formula & symmetry & method & electron effective mass mn* (density of states) [m0] \\
\hline
RbAuSbSe2S & Pmc21 & ML-r²SCAN+rVV10 & 0.79 \\
MgN₂O₄ & No. 11 & ML-r²SCAN+U & 9.3 \\
C₅H₆ClN₃O & No. 164 & ML-r²SCAN+rVV10 & 5.1 \\
AuNF₆ & No. 225 & ML-DFT (r2SCAN) & 1.48 \\
YScF6 & Fm-3m & ML-DFT (r2SCAN) & 11.2 \\
YSiF₇ & No. 15 & ML-DFT (r2SCAN) & 6.2 \\
RbMgSb & No. 129 & ML-r²SCAN+rVV10 & 0.46 \\
C12H17N4O6P & Pmn21 & ML-r²SCAN+rVV10 & 7.3 \\